Estimated by a model fitted to DFT

When Ag on Be's site next to B on Be's site in wurtzite BeO [P63mc] is calculated with ML-predicted HSE06 hybrid DFT (remark: shallow levels aren't counted), the (+/0) charge transition level above the VBM is 1.98 eV. We ran estimated HSE06 hybrid DFT on a lithium–zinc defect pair (LiY–ZnY) in cubic yttrium oxide (remark: shallow levels aren't counted) and found that its (2-/3-) charge transition level above the VBM is 1.91 eV. When Sc on Al's site next to Zr on Al's site in wurtzite AlN [P63mc] is calculated with estimated HSE06 hybrid DFT, the pairing energy for neutral defects (positive = bound) is 0.35 eV. When an iodine–nickel defect pair (I(O)–Ni(i)) in β-gallium oxide is calculated with ML-HSE06 hybrid DFT, the pairing energy for (I(O)-Ni(i)) (q = +1) formed from I(O) (q = +1) + Ni(i) (q = 0) (positive = bound) is 0.19 eV. We ran ML-estimated HSE06 hybrid DFT on an aluminum–fluorine defect pair (Al(Mo)–F(i)) in 2H-molybdenum disulfide and found that its pairing energy for (Al(Mo)-F(i)) (q = -3) formed from Al(Mo) (q = -2) + F(i) (q = -1) (positive = bound) is -0.52 eV. When a titanium–cobalt defect pair (Ti(In)–Co(i)) in IGZO [P2/m] (ordered alloy phase) is calculated with surrogate HSE06 hybrid DFT, the pairing energy for Fermi level in the middle of the gap (positive = bound) is -0.65 eV. We ran surrogate HSE06 hybrid DFT on a bromine–calcium defect pair (BrO–CaHf) in m-hafnium oxide (remark: shallow levels aren't counted) and found that its (+/-) charge transition level below the CBM is 4.25 eV. We ran estimated HSE06 hybrid DFT on B on Ge's site next to interstitial N in diamond-cubic Ge [Fd-3m] and found that its pairing energy for neutral defects (positive = bound) is 1.34 eV. We ran surrogate HSE06 hybrid DFT on a beryllium–vacancy defect pair (BeIn–VIn) in bixbyite indium oxide [Ia-3] (remark: shallow levels aren't counted) and found that its (0/-) charge transition level below the CBM is 0.88 eV. We ran ML-predicted r2SCAN meta-GGA on Ca migration by the vacancy mechanism in AlAs [F-43m] (zinc-blende, on Al's site, paired with a vacancy of Al, charge -4) and found that its migration barrier is 2.11 eV. We ran estimated r2SCAN meta-GGA on vacancy-assisted diffusion of substitutional indium on platinum sites in platinum and found that its migration barrier is 1.64 eV. When a zinc–copper defect pair (Zn(Ga)–Cu(i)) in gallium arsenide is calculated with ML-predicted HSE06 hybrid DFT, the pairing energy for (Zn(Ga)-Cu(i)) (q = 0) formed from Zn(Ga) (q = -1) + Cu(i) (q = +1) (positive = bound) is 0.51 eV. We ran ML-predicted HSE06 hybrid DFT on tungsten hopping between interstitial positions in tetragonal tin monoxide (singly positive) and found that its migration barrier is 1.18 eV. When vacancy-assisted diffusion of substitutional barium on silicon sites in silicon (doubly negative) is calculated with estimated r2SCAN meta-GGA, the migration barrier is 2.62 eV. We ran ML-HSE06 hybrid DFT on an indium–copper defect pair (In(Zr)–Cu(i)) in monoclinic zirconia (remark: shallow levels aren't counted) and found that its (0/2-) charge transition level below the CBM is 0.44 eV. When I migration by the interstitial mechanism in Si2N2O [Cmc21] (orthorhombic, charge -1) is calculated with surrogate r2SCAN meta-GGA, the migration barrier is 0.81 eV. We ran ML-estimated HSE06 hybrid DFT on a chlorine–cobalt defect pair (Cl(Te)–Co(i)) in zinc telluride (remark: shallow levels aren't counted) and found that its (2+/0) charge transition level above the VBM is 1.34 eV. We ran surrogate HSE06 hybrid DFT on a cadmium–scandium defect pair (CdIn–ScGa) in CuAu-I ordered In0.5Ga0.5As [P-4m2] (ordered alloy phase) and found that its pairing energy for (Cd(In)-Sc(Ga)) (q = -1) formed from Cd(In) (q = -1) + Sc(Ga) (q = 0) (positive = bound) is 0 eV. We ran ML-estimated HSE06 hybrid DFT on W migration by the interstitial mechanism in YOF [R-3m] (rhombohedral, charge 0) and found that its migration barrier is 2.13 eV. When the complex formed by antisite carbon on the silicon sublattice and vanadium at an interstitial site in 4H-silicon carbide [P63mc] is calculated with estimated HSE06 hybrid DFT (remark: shallow levels aren't counted), the (0/-) charge transition level above the VBM is 3.1 eV. When Zn on Sn's site next to interstitial C in rutile SnO2 [P42/mnm] is calculated with ML-estimated HSE06 hybrid DFT, the pairing energy for neutral defects (positive = bound) is 6.03 eV. We ran ML-estimated HSE06 hybrid DFT on Al on B's site next to Br on N's site in h-BN [P63/mmc] (remark: shallow levels aren't counted) and found that its (2+/+) charge transition level above the VBM is 2.34 eV. We ran ML-HSE06 hybrid DFT on a strontium–tantalum defect pair (SrSi–TaSi) in β-silicon nitride (remark: shallow levels aren't counted) and found that its (2+/+) charge transition level above the VBM is 0.04 eV. When a phosphorus–beryllium defect pair (P(O)–Be(i)) in α-alumina [R-3c] is calculated with ML-HSE06 hybrid DFT, the pairing energy for Fermi level in the middle of the gap (positive = bound) is 2.22 eV.